Estimates, from a fitted model

# ML-estimated highest phonon frequency [cm⁻¹]
YRh0.295B5.605, 1172
Co5P2O12, 1071
Er0.97Tb0.03H3O3, 3471
KNbSi3O9, 1153
CoH8C4S7, 2872
Co1.18Fe1.82O4 (Fd-3m, cubic), 652
BiCs3F6, 421
CuN2Rb, 1578